Neural-network predictions for materials that may not exist (not first-principles results):

[ML-r2SCAN+rVV10] Sr₂ZnSbP (space group P2₁/m, no. 11), (101̄) face, from the bulk band edges: ionization energy = 3.45 eV
[ML-r2SCAN] V₃Si₄Ni₉Ge₁₂Pt₄ (space group Pm, no. 6): shear modulus = 77 GPa
[an ML model of the study of adsorption in HSE06 (starting from r2SCAN's structures)] LiBTe₂ (space group I4̄2d, no. 122), (110) face: adsorption energy of H by HSE06 = 0.47 eV
[ML-HSE06, on the structure from r2SCAN+U] V₃CuO₆ (space group P1̄, no. 2): electronic permittivity = 6.46
[ML-r2SCAN] Cr4AlRh3 (space group R-3m): formation energy = -0.26 eV per atom
[ML-r2SCAN+rVV10 with HSE06 band edges] MgO (100)/Sr₂SnS₄ (100) junction, fit 2: valence offset (film less substrate) = -0.49 eV
[ML-r2SCAN+rVV10] CuInGe₂N₄ (space group I4̄, no. 82): shear modulus = 82 GPa
[ML-r2SCAN with HSE06 band edges] AlVO₄ (space group P1̄, no. 2), As on the vanadium site (As_V), under the most favorable growth conditions for the defect (remark: further charges may be stable): formation energy with Fermi level in mid gap = 0.46 eV
[ML-r2SCAN] LaRhGa6 (space group P4/mmm), (111) surface: work function = 4.06 eV
[ML-r2SCAN] Ru with In in solid solution (500 K): free energy of segregation to grain boundaries = -0.75 eV
[ML-r2SCAN+rVV10] amorphous Ni70Zr30 oxynitride with 18% N (remark: a learned potential made the glass): Young's modulus = 120 GPa
[ML-r2SCAN] Ag2TeO2 (space group P-1), (001) surface: work function = 4.59 eV